Estimates, from a fitted model

Columns: ML-estimated high-frequency dielectric constant; ML-estimated bandgap [electron volts]; ML-estimated incompressibility [GPa]
Pb0.45Sn0.55Te is 40.5 0.07 40.5
K0.03Li0.57CoO2 is 5.8 1.0 115
Ti4Al2O11 (C2/c) is 4.82 2.9 177
Na2ZnGeO2Se2 is 3.95 3.0 41.1
Rb6Lu2SiAs4O18 is 2.75 5.1 54
AlCu0.6Ag0.4Se2 is 5.9 2.6 67
Sr5Li2W3O15 is 4.15 3.8 107
La2NiPd0.05Pt0.95O6 (#14) is 5.3 1.6 171
Rb0.9Cs0.1I (#225) is 2.62 5.7 11.1
NbAlCu2O6 is 4.03 2.7 96
EuV0.2As0.8O4 is 3.57 3.2 112
Mn0.61Cu2Zn0.39S4Sn is 7.6 1.5 70
CdSi3 is 16.4 0.76 76
KErV4O12 is 3.82 2.6 63
Tl0.1Ba0.9Te is 5.9 2.5 31.3
PdTiO3 is 6.8 1.8 163
Ni2SiS4 (Cmmm) is 8.3 1.4 87